Values estimated by a neural network for materials that may not exist.

compound	space group	method	result
Ba2NbO3N	Cmcm	ML-r2SCAN	predicted least direct gap slope with log volume 0.89 eV
Ir5FeZn2B2	P4/mbm, No. 127	ML-r2SCAN	Debye temperature 388 K
Sr3SiO(010)/Cu2O(110) junction	-	ML-r²SCAN+rVV10	interface dipole -1.39 eV
MnNi6Ta	P4/mmm, No. 123	ML-r2SCAN	magnetisation 0.611 T
cesium zinc borate fluoride	R32, No. 155	ML-r2SCAN	highest longitudinal phonon frequency at gamma 1339 cm-1
LiCaAlH6	P321	ML-r2SCAN	vibrational free energy (100 K) 148.1 meV/atom
YRh2Pd2	I4/mmm	ML-r2SCAN	predicted band gap with spin-orbit coupling 0.00 eV
SnCoP	P2_1/c, No. 14	ML-r2SCAN	reflectance (450 nm) 52.3 %